ML-r2SCAN + SOC predicts that B11 Li6 O22 Rb5 [No. 5] has an energy separation of the spin-split conduction bands of 0.0 meV. ML-r²SCAN predicts that Mg1 Ni1 Zn11 [No. 12] has a bare conduction-electron plasma energy E<sub>p</sub> of 6.08 eV. ML-r²SCAN gives Hf2 Rh3 Ti1 [No. 71] a reflectance at a wavelength of 450 nm of 48.1 %. ML-r²SCAN predicts that Mn2Te9W3O24 [Cc] has an E of 67 GPa.